Output of a DFT surrogate for real and hypothetical materials (not calculations).

[ML-r2SCAN] Si4SnBi8Ru2Rh2 (P-1): modulus of elasticity in shear = 38 GPa
[ML-r2SCAN] rhombohedral Bi₂GeS₄ (R-3m): modulus of elasticity in shear = 18 GPa